Values estimated by a neural network for materials that may not exist.

ML-r2SCAN+U and HSE06 gives Zn₂Mn(SO₄)₂·2H₂O [P2₁/c, No. 14] an ε(0) of 7.5. ML-r2SCAN and HSE06 predicts that Cd1 Ir1 O6 Sr2 [P2₁/c, No. 14] has an ε(0) of 18.1. ML-r2SCAN and r2SCAN+rVV10 predicts that Ba2HgSbAs [R-3c] has an ε(0) of 19.6. ML-r2SCANh gives C1 Ga1 N4 Na1 Si1 [Pc, No. 7] an ε(0) of 7.4. ML-DFT-r2SCAN predicts that Mg1 O3 Sn2 [C2/c, No. 15] has an ε(0) of 15.9. ML-r2SCAN and r2SCAN+rVV10 predicts that Be3 Cr1 O6 [P4̄2₁m, No. 113] has an ε(0) of 7.0. ML-r2SCAN+U and HSE06 gives Mn3 Mo3 Np1 O16 U1 [P2/m, No. 10] an ε(0) of 18.0. ML-r2SCAN and HSE06 gives Ni1 O7 Sr1 Ta2 [P2₁/c, No. 14] an ε(0) of 23.2.